Estimates for ideal, clean interfaces

[estimated r2SCAN+rVV10] cubic Nb3Pt(100) covered by tetragonal Nb3Si(100): work of separation = 4.9 J/m²
[estimated r2SCAN+rVV10] monoclinic Ga2Se3(010) covered by CsCl-type YbIn(110) (remark: this method failed a lab check: work of separation): work of separation = 1.58 J/m²
[estimated r2SCAN+rVV10] I4/mmm Pt2Si(100) on P4/mmm BaNb4O6(100): work of separation = 2.63 J/m²
[estimated r2SCAN+rVV10] tetragonal WSi2(110) covered by D022 NbGa3(101): work of separation = 3.25 J/m²
[estimated r2SCAN+rVV10] Pm-3m VIr3(111) on R-3m CaCN2(01-12) (remark: this method failed a lab check: work of separation): work of separation = 1 J/m²
[estimated r2SCAN+rVV10] cubic PbTe(100) covered by monoclinic TaS3(10-2) (remark: this method failed a lab check: work of separation): work of separation = 0.23 J/m²
[estimated r2SCAN+rVV10] Cmcm Pd3S(001) on P4/nmm SmSF(001) (remark: this method failed a lab check: work of separation): work of separation = 1.21 J/m²
[estimated r2SCAN+rVV10] Chevrel-phase Mo3Te4(01-12) covered by cubic HfB12(110): work of separation = 1.42 J/m²
[estimated r2SCAN+rVV10] Fm-3m HfN(100) on I41md NbP(001): work of separation = 5.25 J/m²
[estimated r2SCAN+rVV10] Im-3m W(100) on Pmn21 Te2SO7(010) (remark: this method failed a lab check: work of separation): work of separation = 1.11 J/m²
[estimated r2SCAN+rVV10] rhombohedral PdCoO2(01-12) covered by cubic NiMnSb(111): work of separation = 2.95 J/m²
[estimated r2SCAN+rVV10] Sn(100) on Y-ended YB2(0001) (aluminium diboride structure) (remark: this method has passed no lab check, and failed one on pairs that react): work of separation = 2.32 J/m²
[estimated r2SCAN+rVV10] monoclinic Ta2Se3(10-1) covered by hexagonal Pt2Si3(0001): work of separation = 0.85 J/m²
[estimated r2SCAN+rVV10] rock-salt GdSb(100) covered by C15 PrMg2(100): work of separation = 2.01 J/m²
[estimated r2SCAN+rVV10] Fd-3m MgCu2(100) on I4/mmm Sr4P2O(001) (remark: this method failed a lab check: work of separation): work of separation = 2.02 J/m²
[estimated r2SCAN+rVV10] HfSi2(101)/La(001) interface (remark: this method has passed no lab check, and failed one on pairs that react): work of separation = 2.51 J/m²